Rough figures, taken from calculations and perturbed at random

alpha-GaN, S substituting for N immediately neighbouring Be on the Ga sublattice by approximate HSE06 → energy gain upon Be_Ga(-1) + S_N(+1) → Be_Ga–S_N(0) 1.64 eV